amorphous S67Ge22Te11; ML-r2SCAN+rVV10 (remark: a learned potential made the glass); formation energy E_f: -0.1 eV per atom
ScHf2Al9 in P4/mmm; ML-DFT-r2SCAN; estimated VBM–CBM gap: 0.0 eV